Surrogate-model predictions

{"compound": "monoclinic ZrO2", "system": "single O interstitial and the C-on-O substitution side by side", "method": "surrogate HSE06", "remark": "shallow levels aren't counted", "thermodynamic +4/+2 level above the valence band [eV]": 2.6}
{"compound": "ZnS", "space_group": "F-43m", "system": "Mo atom at an interstitial site [+2], zinc-blende", "method": "estimated r2SCAN", "migration barrier [eV]": 1.09}
{"compound": "orthorhombic Si2N2O", "system": "interstitial Ti atoms [+3]", "method": "estimated r2SCAN", "migration barrier [eV]": 1.04}
{"compound": "α-Al2O3", "system": "+1 state of mobile interstitial I", "method": "ML-r2SCAN", "long-range migration barrier [eV]": 1.62}